Predictions of a model fitted to DFT for possibly hypothetical materials (not simulated directly)

Within ML-r²SCAN, Fe$_{3}$In$_{4}$Zr$_{3}$N$_{6}$ in I222 is found to have an intraband plasma frequency of 2.23 eV.

Within ML-r²SCAN, the (11-20) surface plane of In$_{2}$Pt$_{3}$Ca$_{2}$ in R3m is found to have a work function of 3.65 eV.

Within ML-r²SCAN, the (110) surface of Pd6BBi2 in Fm-3m is found to have a work function of 4.42 eV.

Within ML-r²SCAN+rVV10, the W (110)/BaO-terminated cubic perovskite-structured BaZrO$_{3}$ (001) interface (remark: this method failed a lab check) is found to have a separation work of 1.01 J m-2.

Al$_{11}$PdCa in C2/m was studied in ML-r²SCAN, where its estimated VBM–CBM gap equals 0.00 eV.

Ga$_{4}$FeLaSi$_{2}$ in P4/mmm was studied in ML-r²SCAN, where its G equals 45.0 GPa.

Within ML-r²SCAN, MgHfSc$_{2}$O$_{6}$ in R-3 is found to have a G of 80 GPa.

Within ML-r²SCAN+rVV10, InPtK in P2$_{1}$/c is found to have an estimated VBM–CBM gap of 0.00 eV.

The (001) surface plane of Mg$_{2}$Y$_{3}$C in P2/m was studied in ML-r²SCAN, where its work function equals 3.30 eV.

Within ML-r²SCAN, InBe$_{2}$GeSiN$_{5}$ in Cmc2$_{1}$ is found to have an estimated VBM–CBM gap of 2.99 eV.

Within ML-r²SCAN, Ta$_{12}$Zn$_{5}$AsPRh$_{2}$ in P4mm is found to have a G of 78 GPa.

Within ML-r²SCAN, SnPtMnTa in F-43m is found to have an estimated VBM–CBM gap of 0.00 eV.

Within ML-r²SCAN, Cu$_{2}$TiO$_{4}$ in P4$_{2}$/mbc is found to have an ε$_{inf}$ of 6.94.

Within ML-r²SCAN, crystalline NiOs/a-HfO$_{2}$, interfacial oxygen 4.5 nm⁻² (remark: a learned potential made the glass; this method failed a lab check) is found to have an effective work function of 5.17 eV.

Within ML-r²SCAN+rVV10, the W (110)/molybdenum disilicide-structured MoSi$_{2}$ (110) interface (remark: this method failed a lab check) is found to have a separation work of 5.12 J m-2.

Interstitial S diffusion in Al$_{2}$ZnP$_{2}$S in Imm2 (path: the easiest) was studied in ML-r²SCAN+rVV10 on a learned potential's paths, where its activation energy for migration equals 0.76 eV.

Within ML-r²SCAN+rVV10, Ta(110) on CeO2(110) (fluorite structure) (remark: this method failed a lab check) is found to have a separation work of 2.85 J m-2.

Within ML-r²SCAN, the (112) surface of ZrTi2SnC in I4/mmm is found to have a surface energy σ of 1.83 J m-2.

La$_{2}$BiO$_{2}$ (103) [I4/mmm]/Nb (100) [Im-3m] was studied in ML-r²SCAN+rVV10 (remark: this method failed a lab check), where its ideal work of separation (W$_{sep}$) equals 2.00 J m-2.

CuUSiAs in P4/nmm was studied in ML-r²SCAN (remark: without LO-TO splitting), where its highest phonon wavenumber at q = 0 (without LO–TO splitting) equals 306 cm⁻¹.

Mg$_{12}$BF$_{4}$PO$_{44}$S$_{10}$ in P2 was studied in ML-HSE06, where its estimated VBM–CBM gap equals 7.32 eV.

Within ML-r²SCAN+rVV10 with HSE06 band edges, the CaGa$_{2}$As$_{2}$ (10-14) [R-3m]/ZrS$_{3}$ (001) [P2$_{1}$/m] interface is found to have a valence band offset (film relative to the substrate) of 2.18 eV.

The (11-20) surface plane of Ga$_{2}$Pd$_{3}$Mg in P-3m1 was studied in an ML model of the study of adsorption in HSE06+D4 (starting from r²SCAN's structures), where its energy of adsorption of CO from the D4-corrected HSE06 hybrid functional equals -0.86 eV.

Within ML-HSE06, CdRbGeP$_{2}$ in P-1 is found to have an estimated VBM–CBM gap of 1.70 eV.